ML-r²SCAN with HSE06's shift gives non-crystalline (Ta₂O₅)₀.₁₉₃(HfO₂)₀.₃₄₇(TiO₂)₀.₃₂(La₂O₃)₀.₁₄ (remark: a learned potential made the glass; this method failed a lab check) a predicted Tauc band gap of 4.49 eV.
ML-r²SCAN+rVV10 with HSE06 band edges gives Rb₂S(111) (Fm3̄m) grown on ZnO(0001)B (P6₃mc), lattice match 3 a barrier height for holes going from Rb₂S to ZnO of 0.51 eV.